Surrogate-model predictions

With ML-predicted r²SCAN+rVV10, we obtain for P63/mmc Ti(10-11) on R-3m KHoS2(0001) (remark: this method failed a lab check: work of separation) a work of separation of 0.38 J m-2.